ScH2/ZnO(0001) interface
functional: ML-r2SCAN with HSE06 band edges
remark: this method failed a lab check
electron barrier: -0.39 eV

HfGe/3C-SiC(100) interface
functional: ML-r2SCAN with HSE06 band edges
remark: this method failed a lab check
electron barrier: 0.35 eV

Hf2Si on InAlAs2(001)
functional: ML-r2SCAN with HSE06 band edges
remark: this method failed a lab check
electron barrier: 0.53 eV

ZrGa/AlGaN2(10-10) interface
functional: ML-r2SCAN with HSE06 band edges
remark: this method failed a lab check
electron barrier: 1.69 eV

Y2Au/diamond(110) interface
functional: ML-r2SCAN with HSE06 band edges
remark: this method failed a lab check
electron barrier: 4.24 eV

NbIr3/ZnS(001) interface
functional: ML-r2SCAN with HSE06 band edges
remark: this method failed a lab check
electron barrier: 1.18 eV

Mo2B/Ga2AsP(001) interface
functional: ML-r2SCAN with HSE06 band edges
remark: this method failed a lab check
electron barrier: 1.00 eV

TiB/InAlP2(001) interface
functional: ML-r2SCAN with HSE06 band edges
remark: this method failed a lab check
electron barrier: 1.02 eV

Au2Bi/diamond(110) interface
functional: ML-r2SCAN with HSE06 band edges
remark: this method failed a lab check
electron barrier: 3.89 eV

Rh2Si/GaN(000-1) interface
functional: ML-r2SCAN with HSE06 band edges
remark: this method failed a lab check
electron barrier: 1.05 eV

Sc2Pt on SiGe(110)
functional: ML-r2SCAN with HSE06 band edges
remark: this method failed a lab check
electron barrier: 0.49 eV

RhTe on ZnO(10-10)
functional: ML-r2SCAN with HSE06 band edges
remark: this method failed a lab check
electron barrier: 0.47 eV